Estimates, from a fitted model

Columns: ML-estimated shear modulus [gigapascals]; ML-estimated heat of formation [eV/atom]; ML-estimated Debye temperature Θ_D [K]; ML-estimated hardness [GPa]; ML-estimated average volume per atom [Å³]
Al2Ge3Mg3O12: 85, -2.75, 665, 13.5, 9.87
HoNiGe1.6Sn0.4: 45.8, -0.71, 298, 3.77, 17.95
Tm0.99Sm0.01: 29.7, -0.08, 196, 0.50, 30.3
Nd0.25La0.75P3O9: 30.9, -2.86, 413, 6.0, 13.64
CdYbNi2Sb2: 37.9, -0.57, 235, 4.57, 19.54
Al6Mo2O16Zn3: 81, -2.76, 612, 11.3, 10.05
Mo2Ta: 91, -0.10, 356, 6.5, 16.57
Al2(FeGe)3: 77, -0.22, 459, 5.9, 13.76
SiC1.017P0.0112B0.0037: 183, -0.34, 1090, 29.2, 10.39
Cu2Ga0.03Si0.97Se3: 25.0, -0.38, 257, 2.99, 21.0
Ag2STa2Te2: 26.3, -0.46, 158, 2.26, 21.7
Al8Cr4Gd: 75, -0.26, 498, 6.0, 15.87
Br10K4Mn3: 8.6, -1.62, 164, 0.399, 30.6
GeW2: 107, 0.05, 352, 9.1, 15.08
Sr2MgSb2: 21.5, -1.03, 226, 2.90, 33.3
Ge2NiO7Sr2: 38.2, -2.40, 398, 5.3, 14.71